{"compound": "BiSnIrO₆", "space_group": "P3̄1c, no. 163", "method": "ML-r²SCAN", "shear modulus G [GPa]": 58}
{"compound": "Sc₄C₃", "space_group": "I4̄3d, no. 220", "method": "ML-r²SCAN", "shear modulus G [GPa]": 71}
{"compound": "InNbF6", "space_group": "R-3m", "method": "ML-r²SCAN", "shear modulus G [GPa]": 5.8}
{"compound": "Ta₃VSe₈", "space_group": "Cm, no. 8", "method": "ML-r2SCAN+rVV10", "shear modulus G [GPa]": 25.3}